Predictions of a model fitted to DFT (not calculations)

Task: estimate the ML-r²SCAN+rVV10 result for amorphous La0.39Si0.06Te0.55 (remark: a learned potential made the glass).
Answer: elastic modulus (E) 37 GPa

Task: estimate the ML-r²SCAN result for HfGe on 4H-SiC(0001).
Answer: specific interfacial energy 1.9 J/m^2

Task: estimate the ML-r²SCAN result for CrPt2Rh3 [No. 65].
Answer: ωp 5.4 eV

Q: What does ML-DD-RSH-CAM give for germanium-site gallium in potassium fluorogermanate [No. 164] (remark: further charges may be stable)?
A: The (0/1-) level relative to the valence band maximum is 4.9 eV.

Task: estimate the ML-r²SCAN result for Nb3O4V3 [No. 4].
Answer: bulk elastic modulus 206 GPa

Task: estimate the ML-HSE06 + spin-orbit coupling result for the GaP0.875As0.125/Ga0.75Al0.25As heterojunction grown on GaAs(001) (remark: this method failed a lab check).
Answer: conduction band offset ΔEc (positive if lower in GaAs0.125P0.875) 0.1 eV

Q: What does ML-r²SCAN+rVV10 give for ScVO4 (110) [I41/amd] covered by MgRh2O4 (100) [Fd-3m] (remark: this method failed a lab check)?
A: The work of separation is 2.0 J/m^2.

Q: What does ML-r²SCAN+rVV10 give for a stack of two LaSe2 monolayers (remark: this method failed a lab check)?
A: The work of separation is 0.36 J/m^2.